Values estimated by a neural network for possibly hypothetical materials (not simulated directly).

We ran ML-DFT-HSE06 on the point defect Sr$_{\mathrm{Ca}}$ in Ca$_9$As$_2$S$_6$ [P-31m] (remark: further charges may be stable) and found that its (+1/0) level relative to the valence band maximum is 0.01 eV.